These calculated values have been blurred a little, so none is exact

One C atom in place of a host O atom in the first coordination shell of a single N atom replacing O in monoclinic HfO2 [P21/c] was studied in approximate HSE06 (remark: a level of C_O–N_O may be missing), where its pair binding energy at total charge +1 equals 2.43 eV.
Within approximate HSE06, an extra H atom between lattice sites paired with a single Zr atom replacing Si at nearest-neighbour distance in α-quartz SiO2 [P3221] is found to have a complex binding energy, Zr_Si(0) + H_i(+1) → Zr_Si–H_i(+1) of -0.02 eV.
Within approximate HSE06, a complex of a single H interstitial and a vacancy left by a missing O atom at nearest-neighbour separation in bixbyite Y2O3 is found to have a fixed-charge binding energy for v_O(0) + H_i(-1) → v_O–H_i(-1) of 0.12 eV.
Within approximate HSE06, substitutional carbon on the gallium sublattice next to carbon at a gallium site in wurtzite GaN is found to have a binding energy for C_Ga(+1) + C_Ga(+1) + 2 e⁻ → C_Ga–C_Ga(0) of 2.4 eV.
The Hf_Al-Si_Al complex in rhombohedral LaAlO3 was studied in approximate HSE06, where its binding energy evaluated at the valence band's top equals 0.33 eV.
Zn at a site normally held by Ga next to Be at a site normally held by Ga in zinc-blende GaSb was studied in approximate HSE06, where its binding energy for all-neutral constituents equals -0.11 eV.
Al at a Zn site next to a vacant Zn site in zinc-blende ZnTe was studied in approximate HSE06, where its binding energy of the 0 complex equals 0.36 eV.
A vacancy of O next to a vacancy of O in MgO [Fm-3m] was studied in approximate HSE06, where its binding energy (positive if they attract) (v_O(0) + v_O(+1) → v_O–v_O(+1)) equals 0.45 eV.